Rb$_2$Zn$_2$AgSb [P4mm, tetragonal] | ML-r2SCAN shifted to the HSE06 gap + spin-orbit coupling | refractive index for 589 nm light polarised parallel to the c-axis: 3.65
Sb$_3$WAu [Cmcm, orthorhombic] | ML-DFT (r2SCAN) | first (lowest) plasmon energy: 16.8 eV